Predictions of a model fitted to DFT for known or invented materials

tetragonal ErZr5Si3Mo2W in I-4 | ML-r2SCAN meta-GGA | Im ε_inter at ħω = 1.5 eV: 27.8